ML-r2SCAN+rVV10 gives ML MoSe$_2$/VTe$_2$ an unrelaxed interfacial cleavage energy of 0.30 J/m².
ML-r2SCAN+rVV10 predicts that ML PdS$_2$/Cu (110) has an unrelaxed interfacial cleavage energy of 1.32 J/m².
ML-r2SCAN+rVV10 predicts that ML BiOI/Ag (100) has an unrelaxed interfacial cleavage energy of 0.50 J/m².
ML-r2SCAN+rVV10 gives ML PdSe$_2$/Cd (0001) an unrelaxed interfacial cleavage energy of 0.52 J/m².